Surrogate-model predictions

1. Pd$_3$Te$_2$(110) (Cmcm) on ThO$_2$(111) (Fm$\bar{3}$m): surrogate r²SCAN+rVV10 (remark: this method failed a lab check: work of separation) work per unit area to separate the interface into two free surfaces 0.72 J m-2
2. BaSnO$_3$(110) (Pm$\bar{3}$m) on Sb$_2$Se$_3$(100) (Pnma): surrogate r²SCAN+rVV10 work per unit area to separate the interface into two free surfaces 0.7 J m-2
3. BaAg$_5$(11$\bar{2}$1) (P6/mmm) on MgGeN$_2$(010) (Pna2$_1$): surrogate r²SCAN+rVV10 (remark: this method failed a lab check: work of separation) work per unit area to separate the interface into two free surfaces 1.3 J m-2
4. V$_2$C(110) (Pbcn) on Nb$_3$Pt(110) (Pm$\bar{3}$n): surrogate r²SCAN+rVV10 work per unit area to separate the interface into two free surfaces 5.51 J m-2
5. TmTl(110) (Pm$\bar{3}$m) on Mo(110) (Im$\bar{3}$m): surrogate r²SCAN+rVV10 work per unit area to separate the interface into two free surfaces 3.12 J m-2
6. Na(110) bonded to YB-terminated YB$_2$(11$\bar{2}$1): surrogate r²SCAN+rVV10 (remark: this method has passed no lab check, and failed one on pairs that react) reversible work per unit area to separate the interface into two free surfaces 0.94 J m-2
7. PbSe(111) (Fm$\bar{3}$m) on RbLuO$_2$(10$\bar{1}$4) (R$\bar{3}$m): surrogate r²SCAN+rVV10 work per unit area to separate the interface into two free surfaces 0.65 J m-2
8. Fm-3m Al(111) on Fm-3m NaH(100): surrogate r²SCAN+rVV10 (remark: this method failed a lab check: work of separation) work per unit area to separate the interface into two free surfaces 0.45 J m-2
9. Sb$_2$S$_3$(101) (Pnma) on LaFeO$_3$(100) (Pnma): surrogate r²SCAN+rVV10 work per unit area to separate the interface into two free surfaces 0.64 J m-2
10. Zr$_5$Te$_4$(110) (I4/m) on Li(100) (Im$\bar{3}$m): surrogate r²SCAN+rVV10 work per unit area to separate the interface into two free surfaces 1 J m-2
11. Hf$_3$AlN(001) (Cmcm) on FeSe$_2$(001) (Pnnm): surrogate r²SCAN+rVV10 (remark: this method failed a lab check: work of separation) work per unit area to separate the interface into two free surfaces 2.86 J m-2
12. LaPt$_2$(111) (Fd$\bar{3}$m) on HgCdTe$_2$(100) (P$\bar{4}$m2) [zincblende (110)]: surrogate r²SCAN+rVV10 (remark: this method failed a lab check: work of separation) work per unit area to separate the interface into two free surfaces 1.76 J m-2
13. Pnma Co2Si(001) on Pm-3m ScAl3(110): surrogate r²SCAN+rVV10 work per unit area to separate the interface into two free surfaces 3.48 J m-2
14. NbSi$_2$(0001) (P6$_2$22) on CdS(0001)A (P6$_3$mc): surrogate r²SCAN+rVV10 (remark: this method failed a lab check: work of separation) work per unit area to separate the interface into two free surfaces 1.39 J m-2
15. Cmcm CaAg(010) on P4/mbm Ta3B2(110): surrogate r²SCAN+rVV10 work per unit area to separate the interface into two free surfaces 2.21 J m-2
16. WC(10$\bar{1}$0) (P$\bar{6}$m2) on MoO$_2$(100) (P4$_2$/mnm): surrogate r²SCAN+rVV10 work per unit area to separate the interface into two free surfaces 1.49 J m-2
17. Sn(110) (I4$_1$/amd) on ZrAl$_3$(001) (I4/mmm): surrogate r²SCAN+rVV10 work per unit area to separate the interface into two free surfaces 1.74 J m-2
18. Imm2 Cu2SnTe3(010) on P4/nmm BaZrN2(001): surrogate r²SCAN+rVV10 (remark: this method failed a lab check: work of separation) work per unit area to separate the interface into two free surfaces 0.76 J m-2
19. YbHg(110) (Pm$\bar{3}$m) on Nb$_5$Si$_3$(110) (I4/mcm): surrogate r²SCAN+rVV10 work per unit area to separate the interface into two free surfaces 2.66 J m-2
20. Re(0001) (P6$_3$/mmc) on BaMg$_2$P$_2$(0001) (P$\bar{3}$m1): surrogate r²SCAN+rVV10 (remark: this method failed a lab check: work of separation) work per unit area to separate the interface into two free surfaces 2.26 J m-2
21. Ti$_3$AlN(110) (Pm$\bar{3}$m) on Ti$_2$N(110) (P4$_2$/mnm): surrogate r²SCAN+rVV10 work per unit area to separate the interface into two free surfaces 4.5 J m-2
22. Ti$_3$O(0001) (P$\bar{3}$1c) on NbAs$_2$(10$\bar{1}$) (C2/m): surrogate r²SCAN+rVV10 work per unit area to separate the interface into two free surfaces 3.33 J m-2
23. Ni(100) (Fm$\bar{3}$m) on Pt$_6$Si$_5$(001) (P2$_1$/m): surrogate r²SCAN+rVV10 work per unit area to separate the interface into two free surfaces 4.61 J m-2
24. PtGe(001) (Pnma) on TmOI(001) (P4/nmm): surrogate r²SCAN+rVV10 (remark: this method failed a lab check: work of separation) work per unit area to separate the interface into two free surfaces 0.43 J m-2